Machine-learning estimates, not calculations

Q: What does estimated r2SCAN+rVV10 give for the Pbcn Mo2C(101)/P213 PtAl(111) interface?
A: The W_sep is 4.06 J/m².

Q: What does estimated r2SCAN+rVV10 give for the P-6m2 ZrTe(10-11)/Pnma GdGaO3(100) interface (remark: this method failed a lab check: work of separation)?
A: The W_sep is 1.92 J/m².

Task: estimate the estimated r2SCAN+rVV10 result for P63/mmc Ti(0001) on P-3m1 La2O2S(01-11) (remark: this method failed a lab check: work of separation).
Answer: W_sep 1.94 J/m²

Task: estimate the estimated r2SCAN+rVV10 result for the P21/c Pd7Se2(001)/P-421c Pd4Se(100) interface.
Answer: W_sep 2.99 J/m²

Task: estimate the estimated r2SCAN+rVV10 result for the Fm-3m CaS(100)/I-4 ZnGa2Se4(100) interface.
Answer: W_sep 0.26 J/m²

Task: estimate the estimated r2SCAN+rVV10 result for Fm-3m Pt(110) on P63/mmc Ti2AlN(0001).
Answer: W_sep 6.05 J/m²

Q: What does estimated r2SCAN+rVV10 give for an Ag(111) coating on BeAl2O4(101) (olivine structure) (remark: this method failed a lab check: a work of adhesion's change between two substrates)?
A: The W_sep is 0.81 J/m².

Task: estimate the estimated r2SCAN+rVV10 result for the P213 CoSi(110)/R3m RbIO3(11-20) interface (remark: this method failed a lab check: work of separation).
Answer: W_sep 2.16 J/m²

Task: estimate the estimated r2SCAN+rVV10 result for a Ta(110) coating on La2SiO5(−101) (X1 oxyorthosilicate structure) (remark: this method failed a lab check: a work of adhesion's change between two substrates).
Answer: W_sep 1.58 J/m²

Task: estimate the estimated r2SCAN+rVV10 result for P213 PtAl(110) on Pbcn AlTaO4(010) (remark: this method failed a lab check: work of separation).
Answer: W_sep 1.87 J/m²

Task: estimate the estimated r2SCAN+rVV10 result for the Pbcn FeAl3Si2(001)/I-4 Ni3P(100) interface.
Answer: W_sep 3.94 J/m²

Q: What does estimated r2SCAN+rVV10 give for the Fm-3m LaH2(111)/I41/amd YSi2(001) interface?
A: The W_sep is 1.85 J/m².

Q: What does estimated r2SCAN+rVV10 give for the Pm-3m YZn(100)/Pm-3m Ca3BiN(110) interface (remark: this method failed a lab check: work of separation)?
A: The W_sep is 1.34 J/m².

Q: What does estimated r2SCAN+rVV10 give for the Fm-3m Cu(100)/R-3m MgCN2(01-12) interface (remark: this method failed a lab check: work of separation)?
A: The W_sep is 0.81 J/m².

Task: estimate the estimated r2SCAN+rVV10 result for the I23 Bi12GeO20(100)/Pa-3 MgTe2(100) interface.
Answer: W_sep 0.7 J/m²

Q: What does estimated r2SCAN+rVV10 give for the I41md NbP(001)/Fm-3m NdSe(100) interface?
A: The W_sep is 2.3 J/m².